compound  theory  areal energy density of the interface [J m⁻²]
PdIn/F-terminated diamond (100)  ML-DFT-r2SCAN  -3.24